Properties predicted by machine learning for materials that may not exist:

Formula & Space group & System & Method & Remark & Result \\
\hline
Cu2VO4 & I41/amd & (100) surface & ML-r2SCAN & - & surface energy 0.5 J/m2 \\
interface of CdTe with GaAs$_{1-x}$Sb$_x$ (x = 0.6875), strained to ZnTe (001) & - & - & ML-HSE06+SOC & this method failed a lab check & hole barrier from the first layer into the second -0.4 eV \\
PdZnIn & Cmcm & - & ML-r2SCAN+rVV10 & - & formation energy -0.4 eV/atom \\
SiO$_2$/HfO$_2$ (amorphous, oxide dipole layer with V/Be = 75/25) & - & - & ML-r2SCAN & a learned potential made the glass; this method failed a lab check; the HfO2 is largely crystalline & threshold shift -0.09 V \\